Surrogate-model predictions

1. HfZrO4 (Pc), F on the O site next to Mn at a Hf site, an ordered alloy: ML-predicted HSE06 (remark: shallow levels aren't counted) location of ε(-1/-2) above the valence band edge 4.59 eV
2. monoclinic HfO2, B_Hf-C_i pair: surrogate HSE06 (remark: shallow levels aren't counted) position of the -3/-4 level above the VBM 5.54 eV
3. β-Si3N4 (P63/m), single Al atom replacing Si directly beside Be on the Si sublattice: ML-HSE06 (remark: shallow levels aren't counted) position of the -1/-2 level above the VBM 1.47 eV
4. zinc-blende InP, Mo in place of one In atom beside Li in place of one In atom: surrogate HSE06 (remark: shallow levels aren't counted) location of ε(0/-1) above the valence band edge 1.01 eV
5. α-Al2O3 (R-3c), Be on Al's site next to interstitial Co: ML-predicted HSE06 (remark: shallow levels aren't counted) location of ε(+2/+1) above the valence band edge 1.46 eV
6. zircon (ZrSiO4), Hf on the Si site next to Se substituting for O: surrogate HSE06 (remark: shallow levels aren't counted) position of the +3/+2 level above the VBM 0.52 eV
7. romarchite (SnO), Mn substituting for Sn as a nearest neighbour of Mg occupying one Sn site: ML-HSE06 (remark: shallow levels aren't counted) +1/0 charge-state transition energy above the VBM 0.15 eV
8. wurtzite GaN (P63mc), P on Ga's site next to Ti on Ga's site: surrogate HSE06 (remark: shallow levels aren't counted) position of the +3/+2 level above the VBM 1.87 eV
9. hexagonal BN, As-on-N substitution adjacent to the N-on-B substitution: ML-predicted HSE06 (remark: shallow levels aren't counted) transition level above valence band (+2/+1) 0.65 eV
10. rutile TiO2, Si_Ti-V_O pair: ML-HSE06 (remark: shallow levels aren't counted) transition level above valence band (+2/+1) 3.29 eV
11. diamond (C), complex of a lattice vacancy and an interstitial vanadium atom: surrogate hybrid DFT (HSE06) (remark: shallow levels aren't counted) transition level above valence band (-1/-2) 4.95 eV
12. zinc-blende GaP (F-43m), Fe on the Ga sublattice paired with Ti substituting for Ga at nearest-neighbour distance: ML-estimated HSE06 (remark: shallow levels aren't counted) 0/-1 level, VBM-referenced 1.33 eV
13. hexagonal La2O3 (P-3m1), Be on the La site next to substitutional Be on the La sublattice: estimated HSE06 (remark: shallow levels aren't counted) +2/0 thermodynamic level (from VBM) 1.11 eV
14. rock-salt MgO, H_i interstitial beside interstitial copper: estimated HSE06 (remark: shallow levels aren't counted) 0/-2 charge-state transition energy above the VBM 6.39 eV
15. 3C-SiC, one Li atom in an interstitial position paired with an interstitial H atom at nearest-neighbour distance: surrogate HSE06 (remark: shallow levels aren't counted) ε(+2/0) referenced to the valence band edge 1.19 eV
16. rutile SnO2 (P42/mnm), complex of antimony at a tin site and interstitial chlorine: ML-estimated HSE06 (remark: shallow levels aren't counted) transition level above valence band (+1/0) 2.84 eV